## MgNbVO<sub>6</sub> in #143
ML-HSE06 hybrid DFT results
high-frequency dielectric constant ε<sub>∞</sub>: 4.82

## Li<sub>2</sub>TaAgTe<sub>4</sub> in #215
ML-r2SCAN meta-GGA results
electronic contribution to the dielectric constant from r2SCAN: 4.74

## K2ScInF6 in Fm-3m
ML-r2SCAN meta-GGA results
incompressibility: 40.2 GPa

## LaSiO<sub>3</sub> in #14, La vacancy (V<sub>La</sub>) diffusion, ion charge: 3, path: the easiest
ML-r2SCAN+U on a learned potential's paths results
E<sub>m</sub>: 2.50 eV

## Ru<sub>6</sub>Pd<sub>5</sub>Zn<sub>2</sub>Al<sub>2</sub>Si<sub>3</sub> in #160
ML-r2SCAN meta-GGA results
predicted bandgap energy: 0.00 eV

## Pd3B on N-terminated diamond(001)
ML-r2SCAN with HSE06 band edges results
remark: this method failed a lab check
Φ<sub>Bn</sub>: 3.23 eV

## glassy Si<sub>38</sub>Ge<sub>31</sub>Te<sub>31</sub>
ML-r2SCAN+rVV10 results
remark: a learned potential made the glass
formation energy: 0.13 eV atom⁻¹

## ordered Sn<sub>0.5</sub>Ge<sub>0.5</sub>F<sub>3</sub> in #15
ML-r2SCAN+rVV10 results
incompressibility: 32.5 GPa

## Gd2GeO4(CO3) in P-1
ML-r2SCAN meta-GGA results
total (electronic + ionic) dielectric constant: 12.9

## In<sub>0.5625</sub>Al<sub>0.4375</sub>As<sub>0.875</sub>Sb<sub>0.125</sub>/In<sub>0.9375</sub>Al<sub>0.0625</sub>As<sub>0.875</sub>Sb<sub>0.125</sub> (substrate: GaSb(110))
ML-HSE06 + spin-orbit coupling results
remark: this method failed a lab check
conduction-band offset (second layer minus the first layer): -0.31 eV

## monoclinic Ni<sub>3</sub>Sn<sub>4</sub>(100)/cubic AlP(110) junction
ML-r2SCAN+rVV10 results
remark: this method failed a lab check
separation work: 1.91 J m⁻²

## In<sub>0.25</sub>Ga<sub>0.75</sub>As<sub>0.375</sub>P<sub>0.625</sub>/AlP (substrate: Al<sub>0.5</sub>Ga<sub>0.5</sub>P(110))
ML-HSE06 + spin-orbit coupling results
remark: this method failed a lab check
conduction-band offset (second layer minus the first layer): -0.30 eV

## Pa3Al3Ga4Sn2 in Cmcm
ML-r2SCAN meta-GGA results
electron-phonon resistivity at 300 K: 51 μΩ cm

## Pnma Cr3C(010) on I4/m Nb21S8(100)
ML-r2SCAN+rVV10 results
remark: this method failed a lab check
separation work: 4.82 J m⁻²

## RuSbO4 in P21/c
ML-PBE0 results
remark: without LO-TO splitting
ω<sub>max</sub>(Γ): 774 cm⁻¹

## LiZnInF<sub>6</sub> in #60
ML-HSE06 hybrid DFT results
predicted bandgap energy: 6.20 eV